Machine-learning estimates, not calculations

Task: estimate the ML-estimated r²SCAN+rVV10 result for a Ti(0001) [P63/mmc]/CuInS2(110) [I-42d] stack (remark: this method failed a lab check: work of separation).
Answer: interface separation energy 3 J m⁻²

Q: What does ML-estimated r²SCAN+rVV10 give for a CaAg(010) [Cmcm]/MgB9N(0001) [R-3m] stack (remark: this method failed a lab check: work of separation)?
A: The interface separation energy is 1.6 J m⁻².

Task: estimate the ML-estimated r²SCAN+rVV10 result for P213 PdGa(100) on Fm-3m NaF(100) (remark: this method failed a lab check: work of separation).
Answer: interface separation energy 0.4 J m⁻²

Task: estimate the ML-estimated r²SCAN+rVV10 result for P-3m1 Ti2O(0001) on P63/mmc MoSe2(0001) (remark: this method failed a lab check: work of separation).
Answer: interface separation energy 1.9 J m⁻²